According to ML-BEEF-vdW, on RPBE's structures, the monoclinic CrFeGe<sub>2</sub> (001) surface (P2<sub>1</sub>, monoclinic) has a BEEF-vdW hydrogen adsorption energy E<sub>ads</sub> of -0.04 eV.
At the ML-r2SCAN level, the hexagonal Th<sub>5</sub>NiBi<sub>3</sub> (10-11) surface (P6<sub>3</sub>/mcm, hexagonal) shows a DFT-r2SCAN NH<sub>3</sub> adsorption energy of -0.98 eV.
According to an ML model of the study of adsorption in HSE06 (starting from r2SCAN's structures), the tetragonal SnGe<sub>2</sub>Si (102) surface (I-42d, tetragonal) has a HSE06 adsorption energy of O of -0.38 eV.
According to an ML model of the study of adsorption in HSE06+D4 (starting from r2SCAN's structures), the (110) surface of YZrCo4 (F-43m) has a HSE06+D4 adsorption energy of hydrogen of -1.11 eV.
According to ML-RPBE, the tetragonal YFe<sub>2</sub>BeSi (100) surface (I4mm, tetragonal) has a DFT (RPBE) adsorption energy for H* of -0.77 eV.
At the ML-RPBE level, the orthorhombic TaCo<sub>6</sub>Sn<sub>5</sub> (010) surface (Cmmm, orthorhombic) shows a DFT (RPBE) adsorption energy for S* of -0.92 eV.
According to ML-RPBE, the cubic YCa<sub>7</sub>O<sub>12</sub> (110) surface (Im-3, cubic) has a DFT (RPBE) adsorption energy for Cl* of -0.68 eV.
At the ML-RPBE level, the PrIn2Sb(111) surface (P4/mmm, No. 123) shows a CO adsorption energy using the revised PBE functional of Hammer, Hansen and Nørskov of -0.47 eV.